# ML estimates for possibly hypothetical materials (not first-principles results)

When Fm-3m ScSe(100) on P63/mmc WSe2(0001) is calculated with ML-r2SCAN+rVV10 (remark: this method failed a lab check), the work of separation W_sep is 0.46 J/m².
When Li4Mg3S (P3m1, trigonal) is calculated with ML-HSE06 hybrid DFT, the predicted electronic band gap is 0.00 eV.
We ran ML-r2SCAN with HSE06 band edges on ScZn12 on c-BN(110) (remark: this method failed a lab check) and found that its Schottky barrier height for electrons is 2.49 eV.
When a-GeAsSe (atomic ratio Ge:As:Se = 36:22:42) is calculated with ML-r2SCAN+rVV10 (remark: a learned potential made the glass), the dens. is 4.66 g/cm³.
We ran ML-r2SCAN meta-GGA on Hf9Si6GeC2 (P6/mmm) and found that its formation enthalpy is -0.81 eV/atom.
When Y6NiGa2 (P-62m) is calculated with ML-r2SCAN meta-GGA, the predicted electronic band gap is 0.00 eV.
When a-Sn22.9In9.3Zn1.8Al1.8O64.2 is calculated with ML-r2SCAN+rVV10 (remark: a learned potential made the glass), the ΔE_form is -1.81 eV/atom.
When Eu(HF)(BF4)2F (P21/m) is calculated with ML-r2SCAN meta-GGA, the average electron effective mass is 26.7 mₑ.
When Lu2C(0001) surface (P-3m1, trigonal) is calculated with an ML model of the study of adsorption in HSE06 (starting from r2SCAN's structures), the Ead of H using HSE06 is -1.31 eV.
When Fm-3m Ni(110) on R3m InGaZnO4(11-20) is calculated with ML-r2SCAN+rVV10 with HSE06 band edges (remark: this method failed a lab check), the Schottky barrier height for electrons is 0.25 eV.
We ran ML-r2SCAN, quasi-harmonic to first order on Ca4ReRuC4 (Pnma) and found that its αV/3 at 300 K (r2SCAN) is 9.0 ×10⁻⁶ K⁻¹.
When a-Bi–Zr–Si–O–N (22.9 at.% Bi, 10.5 at.% Zr, 6.8 at.% Si, 41.2 at.% O and 18.5 at.% N) is calculated with ML-r2SCAN+rVV10 (remark: a learned potential made the glass), the dens. is 6.88 g/cm³.
We ran ML-r2SCAN+rVV10 with HSE06 band edges on a nitrogen substitutional on selenium in cadmium selenide (P6_3mc, hexagonal) (optimal growth conditions for forming the defect) (remark: further charges may be stable) and found that its defect formation enthalpy with the Fermi energy at midgap is 2.99 eV.
When amorphous Al97Sc3 oxynitride with 12% N is calculated with ML-r2SCAN meta-GGA (remark: a learned potential made the glass), the energy of formation per atom is -2.87 eV/atom.
When TaCuCdGeTe4 (I-4, tetragonal) is calculated with ML-r2SCAN meta-GGA, the r2SCAN electronic dielectric constant is 12.7.
We ran ML-r2SCAN+rVV10 on Ca2SnS4 (I-42m) (at 300 K) and found that its lattice thermal conductivity κl in the absence of isotopic disorder is 1.38 W/m-K.